# Surrogate-model predictions (not calculations)

ML-HSE06 + SOC predicts that an In0.1875Al0.125Ga0.6875As0.875Sb0.125/In0.1875Al0.0625Ga0.75As0.125Sb0.875 heterostructure (substrate: In0.3125Al0.375Ga0.3125As0.6875Sb0.3125(001)) (remark: this method failed a lab check) has a valence band step from In0.1875Al0.0625Ga0.75As0.125Sb0.875 to In0.1875Al0.125Ga0.6875As0.875Sb0.125 of -0.5 eV.

ML-HSE06 + SOC predicts that a GaAs1−xPx (x = 0.3125)/GaAs0.125P0.5Sb0.375 heterostructure (substrate: In0.375Al0.625As(001)) (remark: this method failed a lab check) has a valence band step from GaAs0.125P0.5Sb0.375 to GaAs0.6875P0.3125 of -0.2 eV.

ML-HSE06 + SOC gives an InxGa1−xAs (x = 0.375)/In0.625Al0.25Ga0.125As heterostructure (substrate: InP(001)) (remark: this method failed a lab check) a valence band step from In0.625Al0.25Ga0.125As to In0.375Ga0.625As of 0.2 eV.

ML-HSE06 + SOC predicts that a Si1−xGex (x = 0.40625)/Si1−xGex (x = 0.15625) heterostructure (substrate: Si0.71875Ge0.28125(001)) (remark: this method failed a lab check) has a valence band step from Si0.84375Ge0.15625 to Si0.59375Ge0.40625 of 0.2 eV.

ML-HSE06 + SOC gives Cd0.5625Mg0.4375S0.375Se0.625/Al0.1875Ga0.8125As on InAs(110) (remark: this method failed a lab check) a valence band step from Al0.1875Ga0.8125As to Cd0.5625Mg0.4375S0.375Se0.625 of -1.5 eV.

ML-HSE06 + SOC gives In0.75Ga0.25As/In0.625Al0.375As0.25P0.75 on GaAs(110) (remark: this method failed a lab check) a valence band step from In0.625Al0.375As0.25P0.75 to In0.75Ga0.25As of 0.7 eV.

ML-HSE06 + SOC gives a Si1−xGex (x = 0.9375)/InxGa1−xAs (x = 0.1875) heterostructure (substrate: Si0.75Ge0.25(110)) (remark: this method failed a lab check) a valence band step from In0.1875Ga0.8125As to Si0.0625Ge0.9375 of 0.4 eV.

ML-HSE06 + SOC predicts that GaP/Si0.125Ge0.875 on Si(001) (remark: this method failed a lab check) has a valence band step from Si0.125Ge0.875 to GaP of -1.1 eV.

ML-HSE06 + SOC predicts that Ge/Si0.96875Ge0.03125 on GaAs(001) (remark: this method failed a lab check) has a valence band step from Si0.96875Ge0.03125 to Ge of 0.6 eV.

ML-HSE06 + SOC predicts that Zn0.375Cd0.625Se/CdS0.625Se0.375 on In0.5625Ga0.4375As(110) (remark: this method failed a lab check) has a valence band step from CdS0.625Se0.375 to Zn0.375Cd0.625Se of 0.3 eV.

ML-HSE06 + SOC predicts that Al0.25Ga0.75As/GaAs0.6875P0.3125 on MgS0.9375Se0.0625(110) (remark: this method failed a lab check) has a valence band step from GaAs0.6875P0.3125 to Al0.25Ga0.75As of 0.0 eV.

ML-HSE06 + SOC predicts that a Si1−xGex (x = 0.96875)/In0.6875Al0.125Ga0.1875As0.3125P0.6875 heterostructure (substrate: Ge0.9Sn0.1(001)) (remark: this method failed a lab check) has a valence band step from In0.6875Al0.125Ga0.1875As0.3125P0.6875 to Si0.03125Ge0.96875 of 0.9 eV.

ML-HSE06 + SOC predicts that an In0.5625Al0.25Ga0.1875As/InxGa1−xSb (x = 0.1875) heterostructure (substrate: In0.3125Ga0.6875As(001)) (remark: this method failed a lab check) has a valence band step from In0.1875Ga0.8125Sb to In0.5625Al0.25Ga0.1875As of -1.1 eV.

ML-HSE06 + SOC predicts that In0.125Ga0.875As0.5P0.5/In0.8125Al0.1875As0.0625P0.9375 on In0.375Ga0.625As(001) (remark: this method failed a lab check) has a valence band step from In0.8125Al0.1875As0.0625P0.9375 to In0.125Ga0.875As0.5P0.5 of 0.5 eV.

ML-HSE06 + SOC gives a GaAs1−xSbx (x = 0.1875)/In0.375Al0.625As0.125P0.875 heterostructure (substrate: GaAs(001)) (remark: this method failed a lab check) a valence band step from In0.375Al0.625As0.125P0.875 to GaAs0.8125Sb0.1875 of 1.0 eV.

ML-HSE06 + SOC gives Al0.875Ga0.125As0.875P0.125/ZnS0.625Te0.375 on GaAs(110) (remark: this method failed a lab check) a valence band step from ZnS0.625Te0.375 to Al0.875Ga0.125As0.875P0.125 of 0.1 eV.

ML-HSE06 + SOC gives In0.875Al0.125As/InAs0.375P0.625 on InP(001) (remark: this method failed a lab check) a valence band step from InAs0.375P0.625 to In0.875Al0.125As of 0.2 eV.

ML-HSE06 + SOC gives GaAs0.125P0.625Sb0.25/In0.6875Al0.0625Ga0.25As0.375P0.625 on GaAs(001) (remark: this method failed a lab check) a valence band step from In0.6875Al0.0625Ga0.25As0.375P0.625 to GaAs0.125P0.625Sb0.25 of 0.2 eV.

ML-HSE06 + SOC predicts that a Cd0.0625Mg0.9375Se0.75Te0.25/Cd0.375Mg0.625S0.125Se0.875 heterostructure (substrate: ZnTe(001)) (remark: this method failed a lab check) has a valence band step from Cd0.375Mg0.625S0.125Se0.875 to Cd0.0625Mg0.9375Se0.75Te0.25 of 0.3 eV.

ML-HSE06 + SOC predicts that an AlxGa1−xN (x = 0.4375)/InN heterostructure (substrate: Al0.1875Ga0.8125N(0001)) (remark: this method failed a lab check) has a valence band step from InN to Al0.4375Ga0.5625N of -1.1 eV.

ML-HSE06 + SOC predicts that a Si1−xGex (x = 0.875)/Si1−xGex (x = 0.53125) heterostructure (substrate: Ge(001)) (remark: this method failed a lab check) has a valence band step from Si0.46875Ge0.53125 to Si0.125Ge0.875 of 0.2 eV.

ML-HSE06 + SOC gives an InxAl1−xAs (x = 0.8125)/InxGa1−xAs (x = 0.5) heterostructure (substrate: InP(110)) (remark: this method failed a lab check) a valence band step from In0.5Ga0.5As to In0.8125Al0.1875As of 0.0 eV.

ML-HSE06 + SOC predicts that an In0.8125Al0.1875As0.625P0.375/AlAs1−xSbx (x = 0.625) heterostructure (substrate: In0.25Ga0.75As(001)) (remark: this method failed a lab check) has a valence band step from AlAs0.375Sb0.625 to In0.8125Al0.1875As0.625P0.375 of -0.4 eV.

ML-HSE06 + SOC gives an In0.25Al0.625Ga0.125As0.25P0.75/InxGa1−xSb (x = 0.3125) heterostructure (substrate: In0.5Ga0.5As(001)) (remark: this method failed a lab check) a valence band step from In0.3125Ga0.6875Sb to In0.25Al0.625Ga0.125As0.25P0.75 of -1.4 eV.